Surrogate-model predictions

formula & theory & remark & work of separation [J/m²] \\
\hline
orthorhombic PrScO$_3$(100) grown on rhombohedral KPrTe$_2$(10$\bar{1}$4) & estimated r2SCAN+rVV10 & - & 0.71 \\
hexagonal Nb$_2$GaC(10$\bar{1}$0) grown on cubic ThTe(110) & estimated r2SCAN+rVV10 & - & 1.74 \\
hexagonal Ti$_2$GaN(0001) grown on cubic LaSn$_3$(111) & estimated r2SCAN+rVV10 & - & 3.24 \\
orthorhombic Pt$_3$Ge$_2$(100) grown on tetragonal Nb$_5$Ge$_3$(110) & estimated r2SCAN+rVV10 & - & 4.12 \\
tetragonal PtS(100) grown on cubic PbF$_2$(110) & estimated r2SCAN+rVV10 & - & 0.76 \\
Fe(110) on WSi-terminated W$_5$Si$_3$(110) & estimated r2SCAN+rVV10 & this method has passed no lab check, and failed one on pairs that react & 4.91 \\
tetragonal TaRu(101) grown on monoclinic NdSe$_2$(100) & estimated r2SCAN+rVV10 & this method failed a lab check: work of separation & 1.99 \\
Fm-3m PbF2(111) on Immm Sr2PdO3(001) & estimated r2SCAN+rVV10 & - & 0.7 \\